Properties predicted by machine learning for possibly hypothetical materials (not simulated directly):

Calculations on LiAl3GeP2 (space group P3m1) with ML-r2SCAN meta-GGA yield an estimated band-gap energy of 0.55 eV.
With ML-r²SCAN+rVV10 with HSE06 band edges, we obtain for ML HfSe2 contacted by NbS2 (remark: this method failed a lab check) an n-type Schottky barrier height of 1.19 eV.
Calculations on non-crystalline As0.38Mg0.38Ge0.24 with ML-r²SCAN+rVV10 (remark: a learned potential made the glass) yield a gravimetric density of 4.02 g/cm³.
With ML-r²SCAN+rVV10, we obtain for ML InSe contacted by Ir(110) an unrelaxed work of separation W_sep of 2.06 J m⁻².
With ML-r²SCAN with hybrid band edges, we obtain for the amorphous Al0.5Ge0.5O1.5N0.17/Si heterojunction (remark: a learned potential made the glass; this method failed a lab check) a conduction band discontinuity (Al0.5Ge0.5O1.5N0.17 relative to Si) of 0.64 eV.
Calculations on NaKHgTe2 (space group C2) with ML-r2SCAN meta-GGA yield a bulk modulus K of 15.2 GPa.
With ML-r²SCAN+rVV10, we obtain for a Sr(111)/BN(0001) (layered boron nitride structure) stack (remark: this method failed a lab check) a reversible work per unit area to separate the interface into two free surfaces of 0.30 J m⁻².
With ML-r²SCAN+rVV10, we obtain for non-crystalline Ga0.81Bi0.19Ox (remark: a learned potential made the glass) a gravimetric density of 5.97 g/cm³.